# A fitted model's guesses for materials that may not exist

ML-r2SCAN+rVV10 run on Na2Li2Ga4HgTe11 (I-4), temperature: 300 finished: mean lattice thermal conductivity with one isotope of each element at 300 K by the Boltzmann equation in r2SCAN = 0.4 W/(m K)